Surrogate-model predictions for possibly hypothetical materials

Within ML-r2SCAN+rVV10 with HSE06 band edges, Fd-3m Si(110) on C2/c BiVO4(010) is found to have a valence band step from BiVO$_4$ to Si of 2.26 eV.
Within ML-r2SCAN+rVV10 with HSE06 band edges, the Pa$\bar{3}$ PtP$_2$(110)/Fd$\bar{3}$m MgAl$_2$O$_4$(111) heterojunction is found to have a valence band step from MgAl$_2$O$_4$ to PtP$_2$ of 2.58 eV.